crystal	symmetry	system	theory	remark	result
monoclinic Sr3Mg7Ge4	C2/m	-	ML-r2SCAN	-	F_vib(100 K) 25.4 meV/atom
Cs2NaCrH6	P-3m1	-	ML-r2SCAN	-	asymptotic Curie temperature -15 K
orthorhombic Nb3Ag9Bi2S6O10	Imma	-	ML-r2SCAN+SOC	-	r2SCAN band gap with spin-orbit coupling 0.67 eV
monoclinic C10H18N2S2	C2/c	Cu_{H} center, Δμ at the growth limit of lowest defect ΔH_f	ML-r2SCAN with HSE06 band edges	further charges may be stable	defect formation energy at the valence band maximum (q = +1) 0.59 eV